| compound | space group | system | method | remark | (1-/0) CTL above the VBM [eV] |
|---|---|---|---|---|---|
| ZrGeTe4 | Cmc21 | V_{Ge} center | ML-r²SCAN+rVV10 with HSE06 band edges | further charges may be stable | 0.33 |
| Mg6ScAl(BO3)6 | R-3 | V_{O} center | ML-HSE06 hybrid DFT | further charges may be stable | 6.50 |
| FrYCdS3 | Cmcm | Mg_{Y} center | ML-r²SCAN+rVV10 with HSE06 band edges | further charges may be stable | 0.83 |
| CaAgSbTe3 | P21/m | F on Te's site | ML-HSE06 hybrid DFT | further charges may be stable | 0.75 |
| ordered Mg0.5Zn0.5S | P-4m2 | Zn_{S} center | ML-HSE06 hybrid DFT | further charges may be stable | 3.41 |
| RaAlGeS4 | I-4 | Al_{Ge} center | ML-DD-RSH-CAM | further charges may be stable | 1.65 |
| Zn3BeS4 | I-42m | Al_{Be} center | ML-r²SCAN+rVV10 with HSE06 band edges | further charges may be stable | 3.70 |
| TiCoSb | F-43m | H_{i} center | ML-r²SCAN with HSE06 band edges | further charges may be stable | 1.39 |
| ordered Ba0.5Sr0.5RuO4 | R-3 | B_{O} center | ML-r²SCAN with HSE06 band edges | further charges may be stable | 2.34 |
| CaGaO(BO3) | Ccc2 | Ga_{B} center | ML-HSE06 hybrid DFT | further charges may be stable | 5.66 |
| WZr2Se2O4 | P3m1 | O vacancy | ML-r²SCAN+rVV10 with HSE06 band edges | further charges may be stable | 1.12 |
| NaErS2 | R-3m | N_{S} center | ML-r²SCAN with HSE06 band edges | further charges may be stable; 4f levels left out | 0.73 |
| chalcopyrite Ga0.5Al0.5P | - | Mg_{Ga} center | ML-r²SCAN with HSE06 band edges | further charges may be stable | 0.06 |
| In2SnO5 | Cmcm | Ir_{Sn} center | ML-r²SCAN with HSE06 band edges | further charges may be stable | 2.87 |
| C14H11ClO2 | P-1 | V_{C} center | ML-r²SCAN with HSE06 band edges | further charges may be stable | 3.35 |
| Ag2SnSe2O | Cmc21 | O vacancy | ML-HSE06 hybrid DFT | further charges may be stable | 0.62 |
| Sr3P6O6N8 | P-3 | Li_{Sr} center | ML-DD-RSH-CAM | further charges may be stable | 1.22 |
| CaSb2O6 | P-31m | N on O's site | ML-HSE06 hybrid DFT | further charges may be stable | 3.11 |
| AuBr | Cmce | V_{Au} center | ML-HSE06 hybrid DFT | further charges may be stable | 0.21 |
| ZnSPN | R3m | Cu on N's site | ML-HSE06 hybrid DFT | further charges may be stable | 1.31 |
| Ca2MgWO6 | P21/c | Zr_{W} center | ML-r²SCAN with HSE06 band edges | further charges may be stable | 1.16 |
| Ag2SnTeS2 | Imm2 | F on Te's site | ML-HSE06 hybrid DFT | further charges may be stable | 0.63 |
| MgSiP2 | I-42d | Li_{Mg} center | ML-HSE06 hybrid DFT | further charges may be stable | 0.22 |
| ReO3-type ScF3 | - | Mn_{Sc} center | ML-HSE06 hybrid DFT | further charges may be stable | 4.80 |
| CdBe2Se3 | Cc | Se_{Cd} center | ML-HSE06 hybrid DFT | further charges may be stable | 1.97 |
| BaYAuTeS2 | Cmcm | N_{Te} center | ML-r²SCAN+rVV10 with HSE06 band edges | further charges may be stable | 0.01 |
| C10H11NO4S | P-1 | Nb_{C} center | ML-HSE06 hybrid DFT | further charges may be stable | 3.09 |
| CaB2O4 | P63 | Be_{B} center | ML-r²SCAN with HSE06 band edges | further charges may be stable | 1.65 |
| ordered Ga0.2Al0.8Sb | Imm2 | Er_{Ga} center | ML-HSE06 hybrid DFT | further charges may be stable; 4f levels left out | 1.62 |
| Cs2CdGe4 | F-43m | Al on Ge's site | ML-r²SCAN with HSE06 band edges | further charges may be stable | 0.41 |
| TaRuAs | F-43m | Se_{As} center | ML-r²SCAN with HSE06 band edges | further charges may be stable | 1.41 |
| Ba3W2O9 | R-3c | Ni_{W} center | ML-HSE06 hybrid DFT | further charges may be stable | 1.48 |